Estimates, from a fitted model

For each compound: ML-estimated forbidden gap [eV]; ML-estimated bulk modulus K [gigapascals]; ML-estimated Debye temperature [K]; ML-estimated formation enthalpy [eV/atom]; ML-estimated Young modulus [GPa]
Cs2S8Hg = 2.39, 14.7, 153, -0.54, 20
TlCuSnSe3 = 0.94, 29.4, 166, -0.38, 37
LiCd2InS4 = 2.91, 48.9, 245, -0.93, 45
SbAg2SSe2 = 1.17, 33.4, 151, -0.19, 29
Ba(GaO2)2 = 4.99, 82, 356, -2.59, 100
Rb2Nd1.6Gd0.4Sb2S9 = 1.97, 29.0, 207, -1.25, 36
ZnSi0.75Sn0.25Sb2 = 0.81, 59, 271, -0.07, 75
sodium orthovanadate = 3.67, 47.4, 427, -2.31, 61